{"formula": "trigonal CuScS2(11-20)/tetragonal Ba2PbO4(001) heterojunction", "xc": "ML-r²SCAN+rVV10 with HSE06 band edges", "valence offset (film less substrate) [eV]": 2.0}